These calculated values have been blurred a little, so none is exact

Formula & Symmetry & Case & Theory & Remark & Result \\
\hline
zinc-blende ZnSe & - & 0 state of interstitial Pt atoms & approximate r2SCAN & - & hopping barrier for long-range diffusion (in all three dimensions) 0.73 eV \\
MgO & Fm-3m & Sb in interstitial configuration, q = -1, rock-salt & approximate r2SCAN & - & migration energy (in all three dimensions) 0.54 eV \\
La$_{2}$O$_{3}$ & #164 & vanadium diffusing interstitially, hexagonal, q = +5 & approximate r²SCAN & The lowest form's or the saddle's largest moves, in the smaller cell and then in HSE06, add up to over 0.8 Å, so HSE06's value is less sure & (0 0 1) in-plane migration barrier 1.57 eV \\
bixbyite Sc2O3 & - & C_i(+4) & approximate HSE06 & - & energy barrier for diffusion (excluding formation) (in all three dimensions) 2.13 eV \\
monoclinic HfO2 & - & Mg(i) with charge +2 & approximate r2SCAN & - & activation energy for migration (within the (-1 0 2) plane) 2.94 eV \\
HfZrO4 & - & Mn(i) in charge state 0, ordered ferroelectric, unpaired electrons: 1 & approximate HSE06 & If the spin changes on the way, to 3 unpaired electrons, the barrier in r2SCAN could be as low as 1.76 eV; If the spin changes on the way, to 3 unpaired electrons, the barrier in HSE06 could be as low as 1.50 eV & migration barrier (along [1 0 0]) 2.89 eV \\
WSe2 & - & N in interstitial configuration [0], bulk 2H, unpaired electrons: 1 & approximate r2SCAN & - & activation energy for migration (within the (0 0 1) plane) 2.33 eV \\
ZrO2 & - & interstitial Pd atoms, q = +2, monoclinic & approximate r2SCAN & - & migration barrier (within the (1 0 0) plane) 3.8 eV \\
anatase TiO2 & - & vacancy-assisted Sn on Ti sites (with V_Ti) [-4] & approximate HSE06 & The r2SCAN search in 96 sites also met a path whose top is at only about 2.1 eV & migration enthalpy (in all three dimensions) 3.1 eV \\
silicon & - & In_Si + V_Si complex in the -1 charge state & approximate r2SCAN & In r2SCAN, at the lowest form, the triplet lies only +0.02 eV from the closed shell before it relaxes, and it has a path only in the smaller cell & kinetic barrier to long-range diffusion (in all three dimensions) 2.04 eV \\
ZnTe & F-43m & O migration by the interstitial mechanism, zinc-blende, charge -2 & approximate r2SCAN & - & migration barrier (in all three dimensions) 1.86 eV \\
Ge & Fd-3m & B_int with charge +1, diamond-cubic & approximate r2SCAN & - & energy barrier for diffusion (excluding formation) (in all three dimensions) 0.19 eV \\
fcc Ir & - & Ru(Ir) diffusing via V(Ir) & approximate r2SCAN & - & migration barrier (in all three dimensions) 2.85 eV \\
InP & F-43m & Hf_In–V_In complex in charge state -2, zinc-blende & approximate r2SCAN & - & migration barrier (in all three dimensions) 1.39 eV \\
bixbyite Y2O3 & - & diffusing He interstitials in charge state 0 & approximate HSE06 & - & kinetic barrier to long-range diffusion (in all three dimensions) 0.76 eV \\
SiGe & F-43m & diffusing Be interstitials [+2], ordered zinc-blende & approximate r2SCAN & - & migration energy (in all three dimensions) 0.83 eV \\
rhombohedral LiTaO3 & - & In_int(+3) & approximate HSE06 & - & migration barrier (within the (0 0 1) plane) 4.24 eV \\
CdTe & F-43m & Cl hopping via vacancies, zinc-blende, on Te's site, paired with a vacancy of Te, charge +3 & approximate r2SCAN & The guest and the vacancy have formal charges of one sign, so they may repel, and be kept together only by the definition; The lowest form's or the saddle's largest moves, in the smaller cell and then in HSE06, add up to over 0.8 Å, so HSE06's value is less sure & activation energy for migration (in all three dimensions) 1.11 eV \\
GaAs & - & Fe_Ga bound to a nearest-neighbour Ga vacancy in charge state -3, zinc-blende, unpaired electrons: 5 & approximate HSE06 & - & rate-limiting migration barrier (in all three dimensions) 1.78 eV \\
zinc-blende BAs & - & S substituting As and migrating via a As vacancy in charge state 0 & approximate HSE06 & In r2SCAN the search met a form with two or more host atoms on other elements' sites, 4.0 eV under the path's top; The program warned of excitonic_instability at the lowest form or on the highest hop, so an electronic state may not be the lowest; At the highest saddle the closed shell isn't the lowest electronic state & migration barrier (in all three dimensions) 6.92 eV \\
YF3 & - & interstitial Br atom, q = +1, orthorhombic & approximate HSE06 & - & hopping barrier for long-range diffusion (along [0 1 0]) 1.47 eV \\
orthorhombic Si2N2O & - & interstitial Ar atom in the 0 charge state & approximate r2SCAN & - & diffusion barrier (along [0 0 1]) 0.91 eV \\
wurtzite BeO & - & -3 state of the Li_Be-V_Be pair & approximate HSE06 & The guest and the vacancy have formal charges of one sign, so they may repel, and be kept together only by the definition & diffusion barrier (within the (0 0 1) plane) 1.25 eV \\